Approximate values from a learned model for real and hypothetical materials (not first-principles results)

crystal	theory	remark	static dielectric constant
amorphous Ge28Te55S17	ML-r2SCAN meta-GGA	a learned potential made the glass	20.3
amorphous 42.3In2O3·46.2SiO2·11.5Al2O3	ML-r2SCAN meta-GGA	a learned potential made the glass	10.8
amorphous 53.5ZnO·29.9MgO·7In2O3·9.6ZrO2	ML-r2SCAN meta-GGA	a learned potential made the glass	13.6
a-B43H57 (at.%, 1.820 g/cm3)	ML-r2SCAN meta-GGA	a learned potential made the glass	6.62
amorphous Sb27Ga18Se55	ML-r2SCAN meta-GGA	a learned potential made the glass	22.1
amorphous Si66Y23Sr11 oxide	ML-r2SCAN meta-GGA	a learned potential made the glass	7.8
amorphous Al63Ti37 oxide	ML-r2SCAN meta-GGA	a learned potential made the glass	14.7
amorphous B48Si36Ge16 oxide	ML-r2SCAN meta-GGA	a learned potential made the glass	3.88
amorphous Al85As15 oxide	ML-r2SCAN meta-GGA	a learned potential made the glass	8.8
amorphous W53P25Ti22 oxide	ML-r2SCAN meta-GGA	a learned potential made the glass	10.8
a-Si0.65Al0.35O1.614N0.14	ML-r2SCAN meta-GGA	a learned potential made the glass	5.34
amorphous 83.7SiO2·16.3Ga2O3	ML-r2SCAN meta-GGA	a learned potential made the glass	5.03